# Predictions of a model fitted to DFT for real and hypothetical materials (not first-principles results)

1. K$_{18}$Cd$_3$Ag$_2$Br$_2$F$_{24}$ [Fm$\bar{3}$m]: ML-r²SCAN+rVV10 shifted to the HSE06 gap Abbe number 66
2. Cs3NdW3O12 [Pnma]: ML-r²SCAN shifted to the HSE06 gap Abbe number 37.7
3. Cs$_2$KGdCl$_6$ [P3m1]: ML-r²SCAN+rVV10 shifted to the HSE06 gap Abbe number 58.7
4. Ba3CaS4 [P4/mmm]: ML-r²SCAN+rVV10 shifted to the HSE06 gap Abbe number 14.1
5. NaMgInCl$_6$ [P$\bar{3}$1c]: ML-r²SCAN+rVV10 shifted to the HSE06 gap Abbe number 40.0
6. Sn3O4F4 [C2/c]: ML-r²SCAN+rVV10 shifted to the HSE06 gap Abbe number 39.0
7. Sr$_5$ZnGa$_6$Te$_{15}$ [Ama2]: ML-r²SCAN shifted to the HSE06 gap Abbe number 6.9
8. Ba2SrBr6 [Immm]: ML-r²SCAN+rVV10 shifted to the HSE06 gap Abbe number 35.5
9. CsAcTiSe$_4$ [P2$_1$/m]: ML-r²SCAN+rVV10 shifted to the HSE06 gap Abbe number 8.5
10. Sr$_2$ICl$_3$ [P6$_3$mc]: ML-r²SCAN+rVV10 shifted to the HSE06 gap Abbe number 36.2
11. La5H8Cl2O3 [C2/m]: ML-r²SCAN+rVV10 shifted to the HSE06 gap Abbe number 10.9
12. SrCu(SO$_4$)$_2$ [P$\bar{1}$]: ML-r²SCAN shifted to the HSE06 gap Abbe number 57.3
13. CoRu2S2O4F12 [P-1]: ML-r²SCAN+U+rVV10 shifted to the HSE06 gap Abbe number 13.8
14. C$_{23}$H$_{32}$O$_6$ [P1]: ML-r²SCAN+rVV10 shifted to the HSE06 gap Abbe number 41.8
15. palladium(II) sulfate [C2/c]: ML-r²SCAN shifted to the HSE06 gap Abbe number 16.2
16. Na$_2$TiBr$_6$ [R$\bar{3}$]: ML-r²SCAN+rVV10 shifted to the HSE06 gap Abbe number 6.15
17. C$_5$Cl$_7$FO$_4$ [P2$_1$/c]: ML-r²SCAN+rVV10 shifted to the HSE06 gap Abbe number 41.6
18. AlRhF$_6$ [C2]: ML-r²SCAN+rVV10 shifted to the HSE06 gap Abbe number 40.8
19. LaLuTeO$_6$ [P2$_1$2$_1$2$_1$]: ML-r²SCAN shifted to the HSE06 gap Abbe number 46.8
20. Nb$_4$P$_2$H$_7$C$_6$N$_3$ [P$\bar{1}$]: ML-r²SCAN+rVV10 shifted to the HSE06 gap Abbe number 8.2
21. K$_6$Li$_2$Te$_3$S [Pm$\bar{3}$]: ML-r²SCAN+rVV10 shifted to the HSE06 gap Abbe number 11.3
22. Cs2NaCoCl6 [Immm]: ML-r²SCAN+U+rVV10 shifted to the HSE06 gap Abbe number 6.6
23. KBaGaH$_6$ [F$\bar{4}$3m]: ML-r²SCAN shifted to the HSE06 gap Abbe number 21.7
24. C14H12Se2O5 [P-1]: ML-r²SCAN+rVV10 shifted to the HSE06 gap Abbe number 13.0